Surrogate-model predictions

{"compound": "rutile TiO2", "system": "Ni_i interstitial beside a Co atom at an interstitial site", "method": "ML-predicted HSE06", "binding energy (positive if they attract) (Fermi level at mid-gap) [eV]": -0.07}
{"compound": "YOF", "space_group": "R-3m", "system": "arsenic migration by the interstitial mechanism, rhombohedral, charge +1", "method": "ML-predicted r2SCAN", "activation energy for migration [eV]": 1.45}
{"compound": "wurtzite ZnO", "space_group": "P63mc", "system": "extra Be atom between lattice sites next to the Li_i defect", "method": "ML-HSE06", "remark": "shallow levels aren't counted", "transition level above valence band (+3/+1) [eV]": 2.35}
{"compound": "α-Al2O3", "system": "B_Al-V_Al complex", "method": "ML-predicted HSE06", "energy gain upon B_Al(0) + v_Al(-3) → B_Al–v_Al(-3) [eV]": 0.51}
{"compound": "cubic GaAs", "system": "Cr interstitial beside Ta at a Ga site", "method": "surrogate HSE06", "remark": "shallow levels aren't counted", "+1/0 level relative to the VBM [eV]": 0.98}
{"compound": "β-Si3N4", "system": "single P atom replacing N as a nearest neighbour of substitutional Se on the N site", "method": "ML-HSE06", "remark": "shallow levels aren't counted", "+1/-1 level, VBM-referenced [eV]": 4.42}
{"compound": "quartz (SiO2)", "space_group": "P3221", "system": "P at an O site paired with a vacant O site", "method": "estimated HSE06", "neutral-state association energy [eV]": 1.14}
{"compound": "diamond cubic Si", "system": "single Sb atom replacing Si adjacent to Se substituting for Si", "method": "estimated HSE06", "binding energy of the +1 complex [eV]": 0.65}